Neither calculated nor measured, every value below is a machine-learned model's estimate of what the named method would find. Some random noise has been added.

Surrogate r2SCAN predicts the relaxed work of separation (impurity left on the energetically preferred surface) for V(110) deposited over 7.8e14 N atoms per square centimetre on V-ended V2AlC(0001) (211 MAX structure) (remark: not checked against measurements) to be 5.4 J/m².
Question: For the dopant-decorated vacancy CSeV in germanium, what is the vacancy-dopant cluster binding energy (amount by which the neutral cluster lies below all its isolated neutral parts) in surrogate HSE06? Answer: 2.7 eV.
The best-site segregation energy for an extra Ti atom between lattice sites at the interface of SiGe(001) with an overlayer of Au (remark: an idealized interface), according to surrogate r2SCAN, is -1.9 eV.
Next is the defect in Ge made by adding a single Ti interstitial to a complex of one vacancy and two Ga on adjoining lattice sites, where surrogate HSE06 puts the neutral-interstitial binding energy at 2.5 eV.
